Machine-learning estimates, not calculations

Q: What does ML-HSE06 give for Be in place of one Ga atom next to a Co atom at an interstitial site in crystalline InGaZnO4, with Ga and Zn ordered in rows (remark: shallow levels aren't counted)?
A: The CBM-referenced depth of ε(+2/+1) is 2.24 eV.

Task: estimate the estimated HSE06 result for In on Zr's site next to Ti on Zr's site in monoclinic ZrO2 (P21/c) (remark: shallow levels aren't counted).
Answer: E_C − ε(+1/0) 4.72 eV

Q: What does ML-estimated HSE06 give for the first-neighbour pair formed by F on the O sublattice and substitutional Y on the Si site in α-quartz SiO2 (remark: shallow levels aren't counted)?
A: The CBM-referenced depth of ε(+1/0) is 6.78 eV.

Task: estimate the ML-predicted HSE06 result for As on Ga's site next to interstitial Be in zinc-blende GaAs (F-43m) (remark: shallow levels aren't counted).
Answer: ε(+2/0) measured down from the conduction band edge 0.47 eV

Task: estimate the ML-estimated HSE06 result for a single Fe atom replacing Ga and Ag occupying one Ga site on neighbouring sites in wurtzite GaN (P63mc) (remark: shallow levels aren't counted).
Answer: E_C − ε(-1/-2) 1.4 eV

Q: What does ML-predicted HSE06 give for the N_O-W_La complex in hexagonal La2O3 (remark: shallow levels aren't counted)?
A: The transition level below conduction band (0/-1) is 0.84 eV.

Task: estimate the ML-HSE06 result for the As_Sn-N_i complex in rutile SnO2 (remark: shallow levels aren't counted).
Answer: +4/+3 level below the conduction band minimum 2.52 eV

Task: estimate the ML-estimated HSE06 result for a complex of a single C atom replacing N and a single B atom replacing Si at nearest-neighbour separation in β-Si3N4 (remark: shallow levels aren't counted).
Answer: charge transition level (+2/+1) below the conduction band minimum 5.67 eV